Calculated results with some random noise added

approximate HSE06 gives substitutional Be on the Si site complexed with substitutional Mg on the Si site in 4H-SiC (remark: at or just beyond a band edge in HSE06) a transition level above valence band (+1/0) of 0.37 eV.
approximate HSE06 gives substitutional Zr on the Hf site complexed with substitutional Zr on the Hf site in monoclinic HfO2 a transition level above valence band (0/-1) of 5.81 eV.
approximate HSE06 predicts that As on N's site next to O on N's site in wurtzite GaN (P63mc) has a binding energy (positive if they attract) (As_N(0) + O_N(+1) → As_N–O_N(+1)) of -0.17 eV.
approximate HSE06 gives substitutional Ge on the Al site complexed with substitutional N on the O site in α-Al2O3 a binding energy (positive if they attract) (Ge_Al(-1) + N_O(-1) → Ge_Al–N_O(-2)) of -0.15 eV.
approximate HSE06 gives substitutional Sr on the Hf site complexed with substitutional Ta on the Hf site in HfZrO4 (Pc) (atomically ordered alloy) a binding energy (positive if they attract) (Sr_Hf(-2) + Ta_Hf(-1) → Sr_Hf–Ta_Hf(-3)) of -0.67 eV.